Estimated by a model fitted to DFT

Pnma ZrGe(001) on R-3c Al2O3(11-23)
functional: ML-predicted r2SCAN+rVV10
remark: this method failed a lab check: work of separation
work of separation: 1.35 J m-2

rhombohedral RbLuSe2(0001) on cubic K2SnCl6(111)
functional: ML-predicted r2SCAN+rVV10
work of separation: 0.3 J m-2

rhombohedral BaSnF6(01-12) on columbite MgNb2O6(010)
functional: ML-predicted r2SCAN+rVV10
work of separation: 0.73 J m-2

MoSi2-type TaNi2(001) on cubic ZrIr3(110)
functional: ML-predicted r2SCAN+rVV10
work of separation: 5.09 J m-2